ML-HSE gives melt-quenched amorphous Ge20Se55Si8Te17 (remark: a learned potential made the glass) an estimated energy gap excluding band tails of 2.04 eV. ML-r²SCAN gives amorphous Si73Ta23Y4 oxynitride with 39% N (remark: a learned potential made the glass) an estimated E_gap (incl. tail states) of 2.42 eV. ML-HSE gives melt-quenched amorphous SiYOxNy (Si:Y = 66:34, O:N = 71:29) (remark: a learned potential made the glass) an estimated E_gap (incl. tail states) of 4.59 eV. ML-r²SCAN gives melt-quenched amorphous Si0.71Sr0.23Ti0.06O1.77 (remark: a learned potential made the glass) an estimated E_gap (incl. tail states) of 3.45 eV. ML-r²SCAN gives melt-quenched amorphous SiSrYOxNy (Si:Sr:Y = 65:20:15, O:N = 64:36) (remark: a learned potential made the glass) an estimated E_gap (incl. tail states) of 3.45 eV. ML-r²SCAN+D3 predicts that melt-quenched amorphous Ge33Se67 (remark: a learned potential made the glass) has an estimated energy gap excluding band tails of 1.65 eV. ML-r²SCAN+D3 gives amorphous As55Ge13Se27S5 (remark: a learned potential made the glass) an estimated energy gap excluding band tails of 1.44 eV. ML-HSE predicts that melt-quenched amorphous As12Ge38Se50 (remark: a learned potential made the glass) has an estimated energy gap excluding band tails of 1.88 eV.